GeS (space group Cmcm) by ML-r2SCAN → bulk modulus 22.3 GPa
Pbam red lead (100) deposited on Fd-3m magnesium aluminate (110) by ML-r²SCAN+rVV10 (remark: this method failed a lab check) → work of separation 1.43 J/m²
LaPtC (space group P42/mmc) by ML-PBEsol → shear modulus 43.4 GPa
K2Ba3TlBiF15 (space group R3) by ML-r2SCAN (remark: without LO-TO splitting) → highest zone-center phonon frequency 458 cm⁻¹